Machine-learning estimates, not calculations

{"formula": "Sn(100)/spinel-structured MgAl2O4(001) interface", "xc": "ML-r²SCAN+rVV10", "remark": "this method failed a lab check: a work of adhesion's change between two substrates", "work of separation (WoS) [J/m²]": 0.46}
{"formula": "Pm-3m TmTl(110) on P6/mmm TiB2(0001)", "xc": "ML-r²SCAN+rVV10", "work of interfacial separation [J/m²]": 3.53}